Machine-learning estimates, not calculations

With ML-predicted r²SCAN+rVV10, we obtain for YPd3 (111)/BaAg5 (0001) a work of separation of 2.5 J/m².
With ML-predicted r²SCAN+rVV10, we obtain for Ni3Sn4 (20-1)/V2O5 (001) (remark: this method failed a lab check: work of separation) a work of separation of 1.03 J/m².
Calculations on Sc2C (01-11)/Li3PO4 (100) with ML-predicted r²SCAN+rVV10 (remark: this method failed a lab check: work of separation) yield a work of separation of 0.86 J/m².
With ML-predicted r²SCAN+rVV10, we obtain for Ir (111)/IrF3 (0001) (remark: this method failed a lab check: work of separation) a work of separation of 2.06 J/m².
With ML-predicted r²SCAN+rVV10, we obtain for NaO (10-10)/cubic CdSe (110) a work of separation of 1.11 J/m².
With ML-predicted r²SCAN+rVV10, we obtain for TaSi2 (10-11)/MgBe2N2 (0001) (remark: this method failed a lab check: work of separation) a work of separation of 1.06 J/m².
Calculations on δ-NbN (100)/TiGe2 (111) with ML-predicted r²SCAN+rVV10 yield a work of separation of 1.51 J/m².
With ML-predicted r²SCAN+rVV10, we obtain for Sn (101)/Sb (01-15) a work of separation of 0.82 J/m².